Surrogate-model predictions

Crystal & Functional & Remark & Result \\
\hline
BaPd (010) [Cmcm] on FeCo (110) [Pm$\bar{3}$m] & surrogate r2SCAN+rVV10 & - & separation work 1.68 J m-2 \\
ruthenium (10$\bar{1}$0) [P6$_{3}$/mmc] on barium oxide (100) [Fm$\bar{3}$m] & surrogate r2SCAN+rVV10 & this method failed a lab check: work of separation & separation work 1.37 J m-2 \\
TmIn$_{3}$ (110) [Pm$\bar{3}$m] on tantalum disilicide (10$\bar{1}$0) [P6$_{4}$22] & surrogate r2SCAN+rVV10 & - & separation work 2.76 J m-2 \\
strontium (001)–aluminium diboride-type yttrium diboride (10$\bar{1}$1) interface & surrogate r2SCAN+rVV10 & this method has passed no lab check, and failed one on pairs that react & ideal work of separation (W$_{sep}$) 1.3 J m-2 \\
magnesium diboride (0001) [P6/mmm] on yttrium orthovanadate (100) [I4$_{1}$/amd] & surrogate r2SCAN+rVV10 & this method failed a lab check: work of separation & separation work 0.89 J m-2 \\
I4/mcm Ta2Si(101) on P-6m2 WC(11-20) & surrogate r2SCAN+rVV10 & - & separation work 4.56 J m-2 \\
Pmmn Cu3Sn(021) on P4/mmm CoPt(001) & surrogate r2SCAN+rVV10 & - & separation work 3.49 J m-2 \\
YMg (100) [Pm$\bar{3}$m] on Cs$_{2}$HgO$_{2}$ (101) [I4/mmm] & surrogate r2SCAN+rVV10 & this method failed a lab check: work of separation & separation work 2.01 J m-2 \\